All results below come from a machine-learned surrogate that estimates what the named method would give; none is a calculation or measurement. Some random noise has been added.

Here the dopant segregation energy for phosphorus at a site normally held by Si at the interface of a-Ba0.8La0.2O1.1 on Si (100) (remark: an idealized interface; a learned potential made the glass) is given by ML-estimated r²SCAN as -0.6 eV.
In the case of zinc at an interstitial site at the interface that Si (100) forms with CuAl (remark: an idealized interface), the solute segregation energy (energy with the dopant at its preferred interface site less that with it in the semiconductor) from ML-estimated r²SCAN is -1.53 eV.
Using ML-estimated r²SCAN, we find that the segregation energy (minimum dopant energy over interface sites minus its energy within the semiconductor) for bismuth on a host lattice site where RhSi (FeSi type) meets SiGe (110) (remark: an idealized interface) is about -1.76 eV.
The ML-estimated r²SCAN functional places the segregation energy per atom (most stable interface position minus a position inside the semiconductor) for substitutional sulfur on the Si site at the buried interface of V3Ge-covered SiGe (110) (remark: an idealized interface) at -2.48 eV.
The ML-estimated r²SCAN prediction for the segregation energy per dopant atom of a single indium atom replacing Si sitting between the Gd5Si3 film and the Si (111) surface (remark: an idealized interface) is -1.6 eV.
Next is platinum at an interstitial site at the interface of Ge (110) with an overlayer of CaSi (remark: an idealized interface), where ML-estimated r²SCAN puts the segregation energy (minimum dopant energy over interface sites minus its energy within the semiconductor) at -1.6 eV.
What does ML-estimated r²SCAN give for the segregation energy (dopant energy at the best interface site minus that inside the semiconductor) of a single tellurium atom replacing Si located at the Si (110)/HfGe boundary (remark: an idealized interface)? -2.8 eV.
The value we adopt for the ML-estimated r²SCAN interfacial segregation energy (energy at the preferred interface site, taking the semiconductor interior as zero) of bismuth substituting for Ge at the Y2Au/Ge (100) interface (remark: an idealized interface) is about -1.52 eV.
Method: ML-estimated r²SCAN; property: interfacial dopant segregation energy; structure: one tin atom in place of a host Si atom at the junction of RhBi and Si (100) (remark: an idealized interface); value: -0.1 eV.
The table lists the ML-estimated r²SCAN bulk-to-interface segregation energy for an interface between V and SiGe (110) containing a substitutional tellurium atom (remark: an idealized interface) as -2.1 eV.
For a single platinum interstitial at the interface of Si (110) with an overlayer of ErBi (remark: an idealized interface), ML-estimated r²SCAN gives the solute segregation energy (energy with the dopant at its preferred interface site less that with it in the semiconductor) as -2.5 eV.
In the case of an extra gold atom between lattice sites at the boundary between Ge (100) and a film of Ir2Si (remark: an idealized interface), the dopant segregation energy from ML-estimated r²SCAN is -2.4 eV.
What does ML-estimated r²SCAN give for the minimum segregation energy (interface minus semiconductor interior, at the most favourable site) of the aluminum interstitial located at the Si (110)/RhO2 boundary (remark: an idealized interface)? -5.9 eV.
Turning to the CoSi2 (fluorite type)/Ge (100) interface with aluminum on a host lattice site (remark: an idealized interface), the ML-estimated r²SCAN best-site segregation energy (interface minus semiconductor interior) amounts to -0.25 eV.
Here the interface segregation energy (lowest-energy interface site minus semiconductor bulk site) for the TiNi2Ga/Si (100) heterointerface hosting the carbon interstitial (remark: an idealized interface) is given by ML-estimated r²SCAN as -1.7 eV.
Checked the ML-estimated r²SCAN segregation energy per atom (most stable interface position minus a position inside the semiconductor) for the Sb_Si substitutional defect at the buried interface of a-Ba0.8La0.2O1.1-covered Si (100) (remark: an idealized interface; a learned potential made the glass) and got 0.1 eV.
This section concerns vanadium at an interstitial site sitting between the a-Hf2La2O7 film and the Si (100) surface (remark: an idealized interface; a learned potential made the glass), whose minimum segregation energy (interface minus semiconductor interior, at the most favourable site) in ML-estimated r²SCAN is -0.47 eV.
Based on ML-estimated r²SCAN, the segregation energy (minimum dopant energy over interface sites minus its energy within the semiconductor) for the boron interstitial at the interface of NiGa on Ge (100) (remark: an idealized interface) is estimated at -2.5 eV.
